Compound  Space group  Theory  Result
F<sub>3</sub>TeSe<sub>2</sub>  Pmn2<sub>1</sub>, orthorhombic  ML-r2SCAN+rVV10, without spin-orbit coupling, averaged at 300 K, over all directions  mean hole effective mass m<sub>h</sub>* 1.23 mₑ
sodium lithium vanadium chloride Na<sub>4</sub>LiVCl<sub>8</sub>  Cmmm, orthorhombic  ML-r2SCAN+U+rVV10  hole effective mass 11.2 mₑ
SnSe (tin selenide)  Fm-3m, cubic  ML-HSE06 with spin–orbit coupling  hole effective mass 0.120 mₑ
LiHF  I4/mmm, tetragonal  ML-r2SCAN+rVV10  hole effective mass 3.3 mₑ
ZnGa<sub>2</sub>Se<sub>4</sub> (zinc gallium selenide)  I-42m, tetragonal  ML-DFT (r2SCAN)  hole effective mass 0.67 mₑ
SrV<sub>2</sub>O<sub>6</sub> (strontium metavanadate)  P2<sub>1</sub>/c, monoclinic  ML-DFT (r2SCAN)  hole effective mass 4.5 mₑ
barium lead fluoride Ba<sub>2</sub>PbF<sub>8</sub>  Cm, monoclinic  ML-DFT (r2SCAN)  hole effective mass 11.5 mₑ
lanthanum nickel tin oxide La<sub>2</sub>NiSnO<sub>6</sub>  R-3, rhombohedral  ML-r2SCAN+U  hole effective mass 1.40 mₑ
Rb6Y3VSeO9  R3c  ML-r2SCAN+rVV10  hole effective mass 4.1 mₑ
cesium silver uranium bromide Cs<sub>2</sub>AgUBr<sub>6</sub>  I4/m, tetragonal  ML-r2SCAN+rVV10  hole effective mass 9.9 mₑ
yttrium copper scandium sulfide YCu<sub>3</sub>Sc<sub>2</sub>S<sub>6</sub>  P2/m, monoclinic  ML-DFT (r2SCAN)  hole effective mass 0.84 mₑ
K<sub>3</sub>Ac<sub>3</sub>Y<sub>4</sub>W<sub>6</sub>O<sub>30</sub>  P-1, triclinic  ML-DFT (r2SCAN)  hole effective mass 9.1 mₑ
barium palladium oxide Ba<sub>2</sub>Pd<sub>3</sub>O<sub>8</sub>  P6<sub>3</sub>, hexagonal  ML-r2SCAN+U  hole effective mass 6.0 mₑ
Fe<sub>5</sub>O<sub>4</sub>F<sub>6</sub>  Pmn2<sub>1</sub>, orthorhombic  ML-r2SCAN+U  hole effective mass 10.0 mₑ
Y3NS3  P21/c  ML-DFT (r2SCAN)  hole effective mass 1.33 mₑ
YCu2ScS4  P2/m  ML-DFT (r2SCAN)  hole effective mass 0.79 mₑ
Hg<sub>2</sub>ZnTeSe<sub>2</sub>  Cmc2<sub>1</sub>, orthorhombic  ML-r2SCAN+rVV10  hole effective mass 0.64 mₑ
Na<sub>2</sub>(SH)Br  P2<sub>1</sub>/m, monoclinic  ML-r2SCAN+rVV10  hole effective mass 2.08 mₑ
BaLi<sub>2</sub>CoTeO<sub>6</sub>  P6<sub>3</sub>22, hexagonal  ML-r2SCAN+U  hole effective mass 10.1 mₑ
Li<sub>2</sub>CBr<sub>4</sub>  Fdd2, orthorhombic  ML-r2SCAN+rVV10  hole effective mass 3.4 mₑ
K<sub>3</sub>LaGe<sub>2</sub>O<sub>7</sub>  P6<sub>3</sub>/mmc, hexagonal  ML-DFT (r2SCAN)  hole effective mass 3.08 mₑ
Sr<sub>9</sub>Mn<sub>2</sub>B<sub>6</sub>O<sub>20</sub>  C2/m, monoclinic  ML-r2SCAN+rVV10, averaged at 300 K  mean hole effective mass m<sub>h</sub>* 18.9 mₑ
Cd<sub>7</sub>SBr<sub>12</sub>  R-3, rhombohedral  ML-r2SCAN+rVV10  hole effective mass 2.31 mₑ
Rb2CeBr4Cl2  C2/m  ML-r2SCAN+rVV10  hole effective mass 2.28 mₑ
copper gallium chromium oxide CuGaCrO<sub>4</sub>  Cmcm, orthorhombic  ML-r2SCAN+U  hole effective mass 3.03 mₑ
C<sub>20</sub>H<sub>40</sub>FeN<sub>4</sub>O<sub>12</sub>  P-1, triclinic  ML-r2SCAN+rVV10  hole effective mass 30.6 mₑ
thallium plutonium selenide Tl<sub>4</sub>PuSe<sub>4</sub>  C2/m, monoclinic  ML-r2SCAN+rVV10  hole effective mass 0.95 mₑ
Ho9Al3H8C14S22  I-42d  ML-r2SCAN+rVV10, without spin-orbit coupling, averaged at 300 K, over all directions  mean hole effective mass m<sub>h</sub>* 5.4 mₑ
Sr11Ta4O24  I41/a  ML-DFT (r2SCAN)  hole effective mass 9.5 mₑ
Sc6PuO12  R-3  ML-r2SCAN+U  hole effective mass 12.8 mₑ
cesium bismuth antimonide Cs<sub>4</sub>BiSb<sub>3</sub>  P-1, triclinic  ML-r2SCAN+rVV10  hole effective mass 2.02 mₑ
calcium osmium oxide CaOs<sub>2</sub>O<sub>6</sub>  P-31m, trigonal  ML-DFT (r2SCAN)  hole effective mass 2.90 mₑ